{"formula": "melt-quenched amorphous (SnO2)0.79(HfO2)0.21", "xc": "ML-r²SCAN with HSE06's shift", "remark": "a learned potential made the glass; this method failed a lab check", "estimated Tauc gap [eV]": 2.77}
{"formula": "tetragonal Mg-Pt-Mo-Al compound Mg4Pt2MoAl", "sg": "I4_1/a, no. 88", "xc": "ML-r2SCAN", "shear elastic modulus [GPa]": 50}
{"formula": "Cu(001)–β-gallia-type Ga2O3(100) interface", "xc": "ML-r²SCAN+rVV10 with HSE06 band edges", "Schottky barrier to the conduction band [eV]": 0.43}
{"formula": "cubic RbBiO3 (rubidium bismuth oxide)", "sg": "Fd-3m, no. 227", "case": "(100)-oriented surface", "xc": "ML-r²SCAN+U", "IP [eV]": 5.18}
{"formula": "antiperovskite Ni3InN", "xc": "ML-r2SCAN", "shear elastic modulus [GPa]": 74}
{"formula": "hexagonal MgTe (magnesium telluride)", "sg": "P6_3mc, no. 186", "case": "Sb_Te", "xc": "ML-r²SCAN+rVV10 with HSE06 band edges", "remark": "further charges may be stable", "(−/0) thermodynamic transition level above the valence band edge [eV]": 1.13}
{"formula": "monoclinic Ca2Ti2S5Se2", "sg": "C2/m, no. 12", "xc": "ML-r2SCAN", "formation energy per atom [eV per atom]": -1.60}
{"formula": "trigonal BaPb2F6 (barium lead fluoride)", "sg": "P-3m1, no. 164", "xc": "ML-r²SCAN+U", "estimated Eg [eV]": 5.03}
{"formula": "TiN(001)–SnO2(100) interface", "xc": "ML-r²SCAN+rVV10 with HSE06 band edges", "Schottky barrier to the conduction band [eV]": -0.66}
{"formula": "tetragonal Sc-Nb-Mn compound ScNb4Mn5", "sg": "P4/mmm, no. 123", "xc": "ML-r2SCAN", "bulk modulus K [GPa]": 120}
{"formula": "FeAl3Sb4", "sg": "P-4m2", "case": "Sb and Al on each other's sites, charge: 0", "xc": "ML-r²SCAN+rVV10", "formation energy of a close antisite pair [eV]": 1.61}
{"formula": "tetragonal La-Y-Sn compound La2YSn9", "sg": "P4/mmm, no. 123", "xc": "ML-r2SCAN", "formation energy per atom [eV per atom]": -0.51}
{"formula": "anti-ThCr2Si2-type Ho2BiO2", "xc": "ML-r²SCAN+rVV10", "shear elastic modulus [GPa]": 40.6}
{"formula": "tetragonal W-Ga compound WGa2", "sg": "I4/mmm, no. 139", "case": "V_Ga migration, path: the easiest", "xc": "ML-r²SCAN on a learned potential's paths", "E_mig [eV]": 0.55}
{"formula": "monoclinic Sc2HfTiAs4 (scandium hafnium titanium arsenide)", "sg": "P2/m, no. 10", "xc": "ML-r2SCAN", "bulk modulus K [GPa]": 107}
{"formula": "monoclinic Ni2P2O7", "sg": "P2_1/c, no. 14", "xc": "ML-r²SCAN+U", "effective mass of electrons [m_0]": 26.4}